Estimated by a model fitted to DFT

SnO2, mobile interstitial Pt with charge +1, rutile by ML-HSE06 -> migration barrier 0.72 eV